compound & space group & case & theory & remark & result \\
\hline
Fm-3m Au(110) on I4/mcm Ba3SiO5(001) & - & - & ML-r²SCAN+rVV10 with HSE06 band edges & this method failed a lab check & E$_c$ − E$_F$ at the interface 3.8 eV \\
ScY$_7$Se$_{12}$ & I$\bar{4}$2d & - & ML-r²SCAN+rVV10 & - & m$_h$ 0.8 m_0 \\
SnTi$_6$Pb$_5$O$_{18}$ & Pmm2 & (111) facet & ML-r2SCAN & - & surface energy σ 0.9 J m⁻² \\
NbIr(101) (P4/mmm) on top of Ba$_3$SiO$_5$(001) (I4/mcm) & - & - & ML-r²SCAN+rVV10 & this method failed a lab check & interface separation energy 1.4 J m⁻² \\
Cu$_2$P$_2$O$_7$ & P2$_1$/c & neutral Cu monovacancy, Cu-rich growth conditions & ML-r²SCAN+U & - & ΔE$_f$ 3.8 eV \\
TaN(10$\bar{1}$0) (P$\bar{6}$2m)/LaP(100) (Fm$\bar{3}$m) Schottky contact & - & - & ML-r²SCAN+rVV10 with HSE06 band edges & this method failed a lab check & E$_c$ − E$_F$ at the interface -0.5 eV \\
HoAs(100) (Fm$\bar{3}$m)/InGaSb$_2$(100) (P$\bar{4}$m2) [zincblende (110)] Schottky contact & - & - & ML-r²SCAN+rVV10 with HSE06 band edges & this method failed a lab check; 4f levels left out & E$_c$ − E$_F$ at the interface 0.1 eV \\
Re$_3$Mo$_5$Lu$_4$ & R$\bar{3}$m & (10$\bar{1}$4) facet & ML-r2SCAN & - & surface energy σ 2.5 J m⁻² \\
ScSi(001) (Cmcm) on top of VTc(111) (Pm$\bar{3}$m) & - & - & ML-r²SCAN+rVV10 & this method failed a lab check & interface separation energy 4.0 J m⁻² \\
ordered Sc$_{0.25}$Ga$_{0.75}$N & Cm & - & ML-r2SCAN & - & r2SCAN high-frequency relative permittivity 5.7 \\
MnRuF6 & Pmc21 & - & ML-r2SCAN & - & m$_h$ 10 m_0 \\
largely disordered BiPb–Al$_2$O$_3$ interface & - & - & ML-r2SCAN & a learned potential made the glass; this method failed a lab check & metal gate effective work function 4.1 eV \\